Machine-learning estimates, not calculations

When a nearest-neighbor pair of a vacant Hf site and Cu replacing a Hf atom in monoclinic HfO2 [P21/c] is calculated with ML-estimated HSE06, the binding energy with pair and constituents neutral is 1.24 eV.
When substitutional Se on the Si site as a nearest neighbour of Li at an interstitial site in 3C-SiC is calculated with surrogate HSE06 (remark: shallow levels aren't counted), the +1/0 thermodynamic level (from VBM) is 2.01 eV.